Estimates, from a fitted model

For each compound: ML-estimated electron work function [eV]; ML-estimated volume per atom [Å³]; ML-estimated bulk modulus [GPa]
Y<sub>5</sub>Si<sub>0.9</sub>Ge<sub>2.1</sub> = 3.1, 25, 74
La0.02Gd1.98SCl4 = 4.4, 24, 48.9
Pt<sub>21</sub>S<sub>8</sub> (space group I4/m) = 5.3, 15.9, 176
Co0.96Ta3S5.99Zn0.01 = 4.8, 17.2, 95
CdCs<sub>6</sub>S<sub>4</sub> = 3.0, 38, 17.9
Sc<sub>2</sub>Sr<sub>2</sub>Te<sub>2</sub>S<sub>3</sub> = 4.2, 27, 49.0
Pt<sub>3</sub>Co<sub>2</sub> = 5.2, 13.6, 238
Cd<sub>0.98</sub>I<sub>0.02</sub> = 4.1, 22, 44.5